Machine-learning estimates for materials that may not exist:

monoclinic AcAsO4 (P21, #4), (110) surface; ML-r2SCAN; surface energy: 0.69 J/m²